Machine-learning estimates, not calculations

| crystal | case | method | pair binding energy (La_Hf(-1) + P_O(+7) → La_Hf–P_O(+6)) [eV] |
|---|---|---|---|
| polar orthorhombic HfO2 | La on the Hf sublattice immediately neighbouring the P-on-O substitution | surrogate HSE06 | 1.79 |